Approximate values from a learned model for real and hypothetical materials

ML-DFT-HSE06 run on monoclinic KIn₅Se₈ [C2/m, no. 12] finished: estimated electronic band gap = 1.43 eV
ML-DFT-HSE06 run on triclinic Cs₃ZrTeI₅ [P1, no. 1] finished: estimated electronic band gap = 2.57 eV
ML-DFT-HSE06 run on trigonal RbKZrCl₃F₃ [P3̄, no. 147] finished: estimated electronic band gap = 6.17 eV
ML-DFT-HSE06 run on tetragonal Rb₂Ca₂AsP [P4mm, no. 99] finished: estimated electronic band gap = 2.25 eV
ML-DFT-HSE06 run on orthorhombic Y₅AuSe₈ [Pmna, no. 53] finished: estimated electronic band gap = 1.66 eV
ML-DFT-HSE06 run on monoclinic Fe₂RhO₃(BO₃) [Pm, no. 6] finished: estimated electronic band gap = 2.45 eV
ML-DFT-HSE06 run on rhombohedral CaMg₈Sn₅Bi₁₄ [R3m, no. 160] finished: estimated electronic band gap = 0.00 eV
ML-DFT-HSE06 run on MgCF [C2/m] finished: estimated electronic band gap = 5.08 eV